Surrogate-model predictions

compound; functional; remark; interfacial work of separation [J m-2]
KTaO3(100) (Pm-3m)/Ga2AsP(001) (P-4m2) [zincblende (100)]; ML-estimated r²SCAN+rVV10; -; 0.97
TaB2(0001) (P6/mmm)/Cu2CdSiTe4(103) (I-42m); ML-estimated r²SCAN+rVV10; this method failed a lab check: work of separation; 2.76